A fitted model's guesses for real and hypothetical materials (not first-principles results):

ML-r2SCAN+rVV10 shifted to the HSE06 gap run on tetragonal ZnBe2Te3 (space group I-4m2, no. 119) finished: optical absorption edge at 10 μm⁻¹ (direct transitions only) = 3.99 eV